Estimated by a model fitted to DFT

hafnium diboride (0001) (P6/mmm)/Y5Ge3(0001) (P6_3/mcm) stack
functional: ML-r2SCAN+rVV10
work of separation: 3.4 J/m²

titanium carbide (100) (Fm-3m)/bismuth(01-15) (R-3m) stack
functional: ML-r2SCAN+rVV10
work of separation: 0.85 J/m²

tin(110) (I4_1/amd)/Sc3InN(111) (Pm-3m) stack
functional: ML-r2SCAN+rVV10
work of separation: 2.27 J/m²

ScNiBi(100) (F-43m)/Cu2ZnGeTe4(001) (I-4) stack
functional: ML-r2SCAN+rVV10
work of separation: 1.95 J/m²